Sr2GeSiN4 [I-4], N vacancy by ML-r2SCAN with HSE06 band edges (remark: further charges may be stable) → (0/−) defect level above the top of the valence band 3.19 eV
tetragonal AgInGeTe₄ [I4̄, No. 82], substitutional Mg on the In site (Mg_In) by ML-HSE06 (remark: further charges may be stable) → (0/−) defect level above the top of the valence band 0.02 eV
La3GaO6 [Cmc21], Mg on Ga's site by ML-r2SCAN with HSE06 band edges (remark: further charges may be stable) → (0/−) defect level above the top of the valence band 0.99 eV
KMg2RhSb3O11(OH) [P-1], O vacancy by ML-r2SCAN with HSE06 band edges (remark: further charges may be stable) → (0/−) defect level above the top of the valence band 2.48 eV
hexagonal NaScO₂ [P6₃/mmc, No. 194], vacancy on the Na sublattice (V_Na) by ML-r2SCAN with HSE06 band edges (remark: further charges may be stable) → (0/−) defect level above the top of the valence band 0.88 eV
yavapaiite-type BaHf(PO₄)₂, substitutional La on the Ba site (La_Ba) by ML-DD-RSH-CAM (remark: further charges may be stable) → (0/−) defect level above the top of the valence band 8.11 eV
cubic ordered ZnTe₀.₁₂₅Se₀.₈₇₅ [F4̄3m, No. 216], substitutional Cu on the Zn site (Cu_Zn) by ML-r2SCAN with HSE06 band edges (remark: further charges may be stable) → (0/−) defect level above the top of the valence band 0.86 eV
Ti2RhIrAs2 [Pm], Ni on As's site by ML-HSE06 (remark: further charges may be stable) → (0/−) defect level above the top of the valence band 0.32 eV
orthorhombic ZnSn₂O₅ [Cmcm, No. 63], substitutional Ni on the Sn site (Ni_Sn) by ML-HSE06 (remark: further charges may be stable) → (0/−) defect level above the top of the valence band 1.03 eV
U(P2S6)2 [I41/a], N on S's site by ML-r2SCAN+rVV10 with HSE06 band edges (remark: further charges may be stable) → (0/−) defect level above the top of the valence band 1.10 eV
tetragonal Y₂NiSnSe₆ [I4̄, No. 82], vacancy on the Ni sublattice (V_Ni) by ML-HSE06 (remark: further charges may be stable) → (0/−) defect level above the top of the valence band 0.53 eV
trigonal Mn₉Ga₈S₂₀ [P3m1, No. 156], substitutional Fe on the Ga site (Fe_Ga) by ML-HSE06 (remark: further charges may be stable) → (0/−) defect level above the top of the valence band 0.55 eV
rhombohedral CdSnF₆ [R3̄, No. 148], substitutional In on the Sn site (In_Sn) by ML-r2SCAN with HSE06 band edges (remark: further charges may be stable) → (0/−) defect level above the top of the valence band 2.58 eV
tetragonal Zn₂CoPN₄ [I4̄, No. 82], vacancy on the N sublattice (V_N) by ML-HSE06 (remark: further charges may be stable) → (0/−) defect level above the top of the valence band 2.17 eV
hexagonal La₃BeAlS₇ [P6₃, No. 173], antisite La on the Be sublattice (La_Be) by ML-r2SCAN with HSE06 band edges (remark: further charges may be stable) → (0/−) defect level above the top of the valence band 2.90 eV
Ba3Al2P4 [C2/c], interstitial Al by ML-r2SCAN with HSE06 band edges (remark: further charges may be stable) → (0/−) defect level above the top of the valence band 1.70 eV
monoclinic Mg₃SrO₄ [Cm, No. 8], substitutional Li on the Sr site (Li_Sr) by ML-r2SCAN with HSE06 band edges (remark: further charges may be stable) → (0/−) defect level above the top of the valence band 1.64 eV
triclinic CsRe₃O₆F₁₀ [P1̄, No. 2], vacancy on the Cs sublattice (V_Cs) by ML-HSE06 (remark: further charges may be stable) → (0/−) defect level above the top of the valence band 1.32 eV
monoclinic Mg₂CdSiTe₂S₂ [Cc, No. 9], vacancy on the Mg sublattice (V_Mg) by ML-r2SCAN with HSE06 band edges (remark: further charges may be stable) → (0/−) defect level above the top of the valence band 0.54 eV
SrCa4O5 [C2/m], C on O's site by ML-HSE06 (remark: further charges may be stable) → (0/−) defect level above the top of the valence band 3.28 eV
CdGeAsSb [Cc], Li on Cd's site by ML-r2SCAN with HSE06 band edges (remark: further charges may be stable) → (0/−) defect level above the top of the valence band 0.02 eV
triclinic K₂HfGe₂O₇ [P1̄, No. 2], vacancy on the O sublattice (V_O) by ML-r2SCAN with HSE06 band edges (remark: further charges may be stable) → (0/−) defect level above the top of the valence band 5.11 eV
orthorhombic tin tetraborate [Pmn2₁, No. 31], substitutional Zn on the Sn site (Zn_Sn) by ML-r2SCAN with HSE06 band edges (remark: further charges may be stable) → (0/−) defect level above the top of the valence band 3.99 eV
monoclinic GeSn₂O₆ [C2/c, No. 15], O self-interstitial (Oᵢ) by ML-r2SCAN with HSE06 band edges (remark: further charges may be stable) → (0/−) defect level above the top of the valence band 2.49 eV
rhombohedral cadmium selenide [R3m, No. 160], antisite Se on the Cd sublattice (Se_Cd) by ML-DD-RSH-CAM (remark: further charges may be stable) → (0/−) defect level above the top of the valence band 1.86 eV
tetragonal ordered AgIn₀.₅Al₀.₅Se₂ [I4̄, No. 82], substitutional Mg on the In site (Mg_In) by ML-DD-RSH-CAM (remark: further charges may be stable) → (0/−) defect level above the top of the valence band 0.16 eV
LaSbTe3 [Pc], Te on Sb's site by ML-r2SCAN+rVV10 with HSE06 band edges (remark: further charges may be stable) → (0/−) defect level above the top of the valence band 0.40 eV
trigonal zirconium dioxide [P3̄m1, No. 164], substitutional N on the O site (N_O) by ML-r2SCAN+rVV10 with HSE06 band edges (remark: further charges may be stable) → (0/−) defect level above the top of the valence band 2.07 eV
tetragonal TiSn₂O₄ [P4₂/mbc, No. 135], substitutional Co on the Sn site (Co_Sn) by ML-HSE06 (remark: further charges may be stable) → (0/−) defect level above the top of the valence band 1.40 eV
tetragonal CZGS [I4̄2m, No. 121], substitutional Sb on the Ge site (Sb_Ge) by ML-HSE06 (remark: further charges may be stable) → (0/−) defect level above the top of the valence band 1.26 eV
triclinic ordered InSiAgSe₄.₅S₀.₅ [P1̄, No. 2], vacancy on the S sublattice (V_S) by ML-r2SCAN+rVV10 with HSE06 band edges (remark: further charges may be stable) → (0/−) defect level above the top of the valence band 1.16 eV
trigonal molybdenum sulfide selenide [P3̄m1, No. 164], substitutional F on the Se site (F_Se) by ML-r2SCAN+rVV10 with HSE06 band edges (remark: further charges may be stable) → (0/−) defect level above the top of the valence band 1.25 eV